Machine-learning estimates, not calculations

{"formula": "tetragonal InGaAs2 (001) [zincblende (100)] grown on cubic InP (110)", "xc": "ML-r²SCAN+rVV10", "ideal work of separation [J m⁻²]": 0.79}
{"formula": "P3121 BeF2(10-11) on Fm-3m AgBr(110)", "xc": "ML-r²SCAN+rVV10", "ideal work of separation [J m⁻²]": 0.37}
{"formula": "cubic Ta (110) grown on hexagonal CdBr2 (0001) [4H polytype]", "xc": "ML-r²SCAN+rVV10", "remark": "this method failed a lab check: work of separation", "ideal work of separation [J m⁻²]": 0.73}
{"formula": "cubic PdGa (110) grown on orthorhombic ZrGe2 (010)", "xc": "ML-r²SCAN+rVV10", "ideal work of separation [J m⁻²]": 2.57}
{"formula": "cubic Ag (111) grown on rhombohedral Ga2O3 (0001)", "xc": "ML-r²SCAN+rVV10", "remark": "this method failed a lab check: work of separation", "ideal work of separation [J m⁻²]": 1.2}
{"formula": "orthorhombic AuSn4 (010) grown on cubic ZrIr3 (100)", "xc": "ML-r²SCAN+rVV10", "ideal work of separation [J m⁻²]": 3.5}
{"formula": "Fm-3m Co(100) on P-3m1 Ta2C(01-11)", "xc": "ML-r²SCAN+rVV10", "ideal work of separation [J m⁻²]": 4.4}
{"formula": "P-6m2 WC(11-20) on I41/amd TbPO4(110)", "xc": "ML-r²SCAN+rVV10", "remark": "this method failed a lab check: work of separation", "ideal work of separation [J m⁻²]": 1.94}